Estimated by a model fitted to DFT

Compound, Theory, Remark, Work of separation [J/m²]
Pd₄S(001) (P-42₁c) on top of AlB₂(0001) (P6/mmm), ML-predicted r²SCAN+rVV10, -, 4.88
I4/mmm Sr3Ti2O7(001) on I-42d ZnSnP2(110), ML-predicted r²SCAN+rVV10, -, 0.81
Fm-3m TbTe(100) on R3m GeTe(11-20), ML-predicted r²SCAN+rVV10, this method failed a lab check: work of separation, 0.81
Sr₄As₂O(001) (I4/mmm) on top of CdF₂(111) (Fm-3m), ML-predicted r²SCAN+rVV10, -, 0.91
Ru(10-11) (P6₃/mmc) on top of TiSi₂(001) (Fddd), ML-predicted r²SCAN+rVV10, -, 5.39
Ti₃AlC(100) (Pm-3m) on top of GaGeTe(0001) (R-3m), ML-predicted r²SCAN+rVV10, this method failed a lab check: work of separation, 0.99
CdCl₂(0001) (R-3m) on top of TbPO₄(100) (I4₁/amd), ML-predicted r²SCAN+rVV10, -, 0.38
TaO₂(100) (P4₂/mnm) on top of In(110) (I4/mmm), ML-predicted r²SCAN+rVV10, -, 0.47
Pm-3m Cu3Au(111) on R-3 In6WO12(0001), ML-predicted r²SCAN+rVV10, this method failed a lab check: work of separation, 1.1
Ti₃InN(110) (Pm-3m) on top of HfS₃(001) (P2₁/m), ML-predicted r²SCAN+rVV10, this method failed a lab check: work of separation, 3.75
Ca(111)/HfSiO₄(101) (zircon type) stack, ML-predicted r²SCAN+rVV10, this method failed a lab check: a work of adhesion's change between two substrates, 1.62
WC(10-11) (P-6m2) on top of Zr₂Se(010) (Pnnm), ML-predicted r²SCAN+rVV10, -, 3.71
P63/mmc BaAgSb(10-12) on Pnma TlF3(010), ML-predicted r²SCAN+rVV10, -, 2.69
FePt(001) (P4/mmm) on top of HfSiO₄(101) (I4₁/amd), ML-predicted r²SCAN+rVV10, this method failed a lab check: work of separation, 1.68
Pm-3m ThRh3(100) on P-3m1 PtTe2(0001), ML-predicted r²SCAN+rVV10, -, 2.5
AlSb(111)B (F-43m) on top of MoS₂(0001) (R3m), ML-predicted r²SCAN+rVV10, -, 0.27
HoAs(100) (Fm-3m) on top of CaZrO₃(010) (Pnma), ML-predicted r²SCAN+rVV10, this method failed a lab check: work of separation, 1.77
Re(0001)/GaPO₄(01−12) (berlinite type) stack, ML-predicted r²SCAN+rVV10, this method failed a lab check: a work of adhesion's change between two substrates, 1.54
W(110) (Im-3m) on top of Na₃AgO₂(011) (Ibam), ML-predicted r²SCAN+rVV10, this method failed a lab check: work of separation, 1.62
P21/c Ba2Bi2O5(100) on I-42d CuPN2(110), ML-predicted r²SCAN+rVV10, -, 1.73
Im-3m W(100) on Pnma TiB(001), ML-predicted r²SCAN+rVV10, -, 7.77
CoSi(100) (P2₁3) on top of NbRuSb(100) (F-43m), ML-predicted r²SCAN+rVV10, this method failed a lab check: work of separation, 2.85
Nb₃S₄(10-10) (P6₃/m) on top of Co₂MnSi(110) (Fm-3m), ML-predicted r²SCAN+rVV10, -, 1.89
Ir(100) (Fm-3m) on top of K₂SnCl₆(100) (Fm-3m), ML-predicted r²SCAN+rVV10, this method failed a lab check: work of separation, 0.53